Neural-network predictions for known or invented materials (not simulated directly):

* melt-quenched amorphous Ga20.8In19.2O60: ML-r²SCAN with HSE06's shift (remark: a learned potential made the glass; this method failed a lab check) n(633 nm) 2.01